As3C4 in Pna2_1 | ML-r2SCAN, of the electrons alone, at long wavelengths | birefringence 0.386
Bi2CaTiO6 in P2_1/c | ML-HSE06, of the electrons alone, at long wavelengths | birefringence 0.091
GdBi2O4I in P4/mmm | ML-r2SCAN and HSE06 | birefringence 0.174
rubidium hexafluorohafnate(IV) in Fm-3m | ML-DFT-r2SCAN | birefringence 0.000
Na2O2H2SeCl4 in Cmc2_1 | ML-DFT-HSE06 | birefringence 0.175
beryllium monosulfide in R3m | ML-DFT-r2SCAN | birefringence 0.007
NpScP2S8 in R3m | ML-DFT-HSE06 | birefringence 0.339
BaLaF5 in P21/c | ML-DFT-r2SCAN | birefringence 0.028
Ba3CrTa2O9 in C2/m | ML-DFT-HSE06 | birefringence 0.030
Pr3YTi4O14 in R-3m | ML-DFT-HSE06 | birefringence 0.012
cesium europium tribromide in Pnma | ML-r2SCAN+rVV10 and HSE06 | birefringence 0.006
Zr5WO13 in P2_1/c | ML-HSE06, of the electrons alone, at long wavelengths | birefringence 0.076
BaTcO3 in Pnma | ML-r2SCAN and HSE06 | birefringence 0.088
Ag2NiPO4 in P1 | ML-DFT-HSE06 | birefringence 0.100
CsIO4 in I41/a | ML-DFT-r2SCAN | birefringence 0.006
InCoAu6O12 in P1 | ML-DFT-HSE06 | birefringence 0.552